Within ML-r2SCAN+U, NbMnNaO3 (P3m1) is found to have an energy of formation of -2.24 eV per atom.